Estimates from a network trained on simulations for materials that may not exist.

* amorphous Si47Zr21Al18B14 oxynitride with 24% N: ML-r²SCAN+rVV10 (remark: a learned potential made the glass) formation energy -2.6 eV per atom
* a-Mg0.61Zr0.39O1.39: ML-r²SCAN+rVV10 (remark: a learned potential made the glass) formation energy -3.3 eV per atom
* a-Hf0.81W0.19O2.19: ML-r²SCAN+rVV10 (remark: a learned potential made the glass) formation energy -3.3 eV per atom
* a-Ge15In24S43Te18: ML-r²SCAN+rVV10 (remark: a learned potential made the glass) formation energy -0.4 eV per atom
* a-B63Hf37 (ρ = 2.487 g/cm³): ML-r²SCAN+rVV10 (remark: a learned potential made the glass) formation energy -0.5 eV per atom
* amorphous B25Mo13Pb14W48 alloy: ML-DFT-r2SCAN (remark: a learned potential made the glass) formation energy 0.3 eV per atom
* a-As12Ga43S17Se28: ML-r²SCAN+rVV10 (remark: a learned potential made the glass) formation energy -0.5 eV per atom
* a-C89Te11 (ρ = 3.483 g/cm³): ML-r²SCAN+rVV10 (remark: a learned potential made the glass) formation energy 0.6 eV per atom
* amorphous Hf95Fe5 oxide: ML-r²SCAN+rVV10 (remark: a learned potential made the glass) formation energy -3.7 eV per atom
* amorphous As62Mg22Ta16 oxide: ML-r²SCAN+rVV10 (remark: a learned potential made the glass) formation energy -2.1 eV per atom
* a-Ga0.73Zr0.21Hf0.06O1.635: ML-r²SCAN+rVV10 (remark: a learned potential made the glass) formation energy -2.5 eV per atom
* a-HfSiZrOxNy (Hf:Si:Zr = 77:14:9, O:N = 50:50): ML-r²SCAN+rVV10 (remark: a learned potential made the glass) formation energy -2.6 eV per atom
* a-Sn0.87Al0.13O1.935: ML-r²SCAN+rVV10 (remark: a learned potential made the glass) formation energy -1.9 eV per atom
* amorphous Zn56Fe35Si9 oxide: ML-r²SCAN+rVV10 (remark: a learned potential made the glass) formation energy -1.9 eV per atom
* a-C–H (62 at.% C and 38 at.% H, ρ = 1.752 g/cm³): ML-r²SCAN+rVV10 (remark: a learned potential made the glass) formation energy 0.2 eV per atom
* a-Nb43S28Zn29: ML-r²SCAN+rVV10 (remark: a learned potential made the glass) formation energy -0.5 eV per atom
* amorphous Ti30Ga30S40: ML-r²SCAN+rVV10 (remark: a learned potential made the glass) formation energy -0.8 eV per atom
* a-Zn0.51Ga0.41Sn0.08O1.285: ML-r²SCAN+rVV10 (remark: a learned potential made the glass) formation energy -1.8 eV per atom
* amorphous Al35Nb10Ni52Ta3 alloy: ML-DFT-r2SCAN (remark: a learned potential made the glass) formation energy -0.4 eV per atom
* amorphous Si–La–Ca–O (28.7 at.% Si, 4.2 at.% La, 1.7 at.% Ca and 65.4 at.% O): ML-r²SCAN+rVV10 (remark: a learned potential made the glass) formation energy -3.1 eV per atom
* a-B–C–H (28 at.% B, 60 at.% C and 12 at.% H, ρ = 2.944 g/cm³): ML-r²SCAN+rVV10 (remark: a learned potential made the glass) formation energy 0.5 eV per atom
* a-La0.56Ti0.24Ta0.2O1.82: ML-r²SCAN+rVV10 (remark: a learned potential made the glass) formation energy -3.6 eV per atom
* amorphous In58Al28Ag14 oxide: ML-r²SCAN+rVV10 (remark: a learned potential made the glass) formation energy -2.1 eV per atom
* a-C0.51N0.25Si0.24 (ρ = 2.787 g/cm³): ML-r²SCAN+rVV10 (remark: a learned potential made the glass) formation energy -0.1 eV per atom